Surrogate-model predictions

Formula, Method, Remark, Work per unit area to separate the interface into two free surfaces [J/m^2]
NdHg (100) [Pm-3m] grown on LaPt2 (110) [Fd-3m], ML-estimated r2SCAN+rVV10, -, 2.93
LaSb (100) [Fm-3m] grown on ScSb (100) [Fm-3m], ML-estimated r2SCAN+rVV10, -, 0.75
Fm-3m Al(110) on P6322 Ni3N(0001), ML-estimated r2SCAN+rVV10, -, 3.77
Rh (111) [Fm-3m] grown on Zr2Ni (101) [I4/mcm], ML-estimated r2SCAN+rVV10, -, 5.13
AuSn4 (010) [Ccce] grown on SrTl (100) [Pm-3m], ML-estimated r2SCAN+rVV10, -, 1.62
Bi2Ru2O7 (100) [Fd-3m] grown on Sc4C3 (100) [I-43d], ML-estimated r2SCAN+rVV10, this method failed a lab check: work of separation, 3.43
V3B2 (201) [P4/mbm] grown on LaLuO3 (100) [Pnma], ML-estimated r2SCAN+rVV10, this method failed a lab check: work of separation, 2.47
P4/mmm CoPt(001) on Pm-3m ScPt3(100), ML-estimated r2SCAN+rVV10, -, 4.05